# ML estimates (not simulated directly)

| Formula | Space group | Functional | Real part of the refractive index at 589 nm with the electric field perpendicular to c |
|---|---|---|---|
| BCrWO$_6$ | P$\bar{3}$1c | ML-r²SCAN+U shifted to the HSE06 gap | 2.39 |
| CrTiV$_2$O$_{10}$ | P$\bar{4}$m2 | ML-r²SCAN+rVV10 shifted to the HSE06 gap | 2.57 |
| CsBaTaO$_4$ | I4mm | ML-r²SCAN shifted to the HSE06 gap | 2.00 |
| BaYNaCl$_6$ | P$\bar{3}$1c | ML-r²SCAN+rVV10 shifted to the HSE06 gap | 1.67 |
| KAg$_2$AcF$_8$ | I422 | ML-r²SCAN shifted to the HSE06 gap | 1.63 |
| InGaTeO6 | P-31c | ML-r²SCAN shifted to the HSE06 gap | 1.97 |
| Fr2ScF5 | P4/mmm | ML-r²SCAN shifted to the HSE06 gap | 1.49 |
| K$_2$Pt(IO$_3$)$_6$ | R$\bar{3}$ | ML-r²SCAN shifted to the HSE06 gap | 2.14 |
| NaNi$_2$AcF$_8$ | I422 | ML-r²SCAN shifted to the HSE06 gap | 1.53 |
| AgGa$_3$Sb$_2$Se$_2$ | P$\bar{4}$m2 | ML-r²SCAN shifted to the HSE06 gap | 3.59 |
| LaMoSbO6 | P312 | ML-r²SCAN shifted to the HSE06 gap | 2.21 |
| NiCd2AsO6 | P-3 | ML-r²SCAN+U shifted to the HSE06 gap | 2.55 |